These calculated values have been blurred a little, so none is exact

Formula  Case  Method  Result
polar orthorhombic HfO2  nearest-neighbour pair of substitutional F on the O site and the N_O substitutional defect  approximate HSE06  complex binding energy for total charge 0 0.3 eV
ZB GaAs  complex of copper on the gallium site and indium on the gallium site  approximate HSE06  neutral binding energy 0.41 eV
rock-salt MgO  vacancy left by a missing O atom in the first coordination shell of Ti on the Mg sublattice  approximate HSE06  binding energy of the complex formed via Ti_Mg(0) + v_O(0) + e⁻ → Ti_Mg–v_O(-1) 1.06 eV
4H-SiC  1NN complex of a single B atom replacing Si with the F_C substitutional defect  approximate HSE06  binding energy at E_F = the valence band's top 2.88 eV